Machine-learning estimates for materials that may not exist (not first-principles results):

| Crystal | Symmetry | Case | Method | Remark | Result |
|---|---|---|---|---|---|
| HfTi3O8 | Pmmm | - | ML-B3LYP | without LO-TO splitting | maximum zone-center phonon frequency (no LO-TO splitting) 821 cm^-1 |
| Cs2Mn2PaO6 | P21/m | - | ML-r²SCAN+U | - | effective mass of electrons 3.9 m₀ |
| monoclinic ZnRb₂GeTe₂Se₂ | C2 | neutral selenium-site vacancy (V(Se)), Se-rich chemical potentials | ML-r²SCAN+rVV10 | - | defect formation enthalpy ΔHf 1.81 eV |
| monoclinic HgNa₂GeTe₂S₂ | C2 | hydrogen in an interstitial position (Hᵢ) | an ML model of the study of a defect (r²SCAN+rVV10, against HSE06's band edges) | further charges may be stable | defect formation energy at mid-gap under the most favorable growth conditions 1.12 eV |
| Nb3HC | Cmcm | - | ML-DFT (r2SCAN) | - | K0 226 GPa |
| TaB₂ (101̄2) [P6/mmm]/Cu₂S (101) [P4₃2₁2] interface | - | - | ML-r²SCAN+rVV10 with HSE06 band edges | this method failed a lab check | n-type SBH 0.61 eV |
| LiScC3Te2 | P21/m | - | ML-r²SCAN+rVV10 | - | shear modulus 31.1 GPa |
| (110)-oriented orthorhombic Ta₂Ti₃B₆ surface | Cmmm | - | ML-DFT (r2SCAN) | - | work function φ 4.26 eV |
| stack with a mixed oxide of carbon (50%) and yttrium (50%) between amorphous SiO₂ and amorphous HfO₂ | - | - | ML-DFT (r2SCAN) | a learned potential made the glass; this method failed a lab check; the HfO2 is largely crystalline | Vth shift -0.421 V |
| single-layer h-BN contacted by ZrC (100) | - | - | ML-r²SCAN+rVV10 | - | unrelaxed interfacial cleavage energy 0.36 J m-2 |
| tetragonal TaScO₄ | I4̄m2 | temperature: 300 | ML-DFT (r2SCAN) | - | isotopically pure average lattice thermal conductivity at 300 K (r2SCAN, BTE) 13.1 W/mK |
| Si₀.₆₆Ti₀.₃₄O₂ glass | - | - | ML-r²SCAN with HSE06's shift | a learned potential made the glass; this method failed a lab check | predicted optical gap E_opt from Tauc extrapolation 4.77 eV |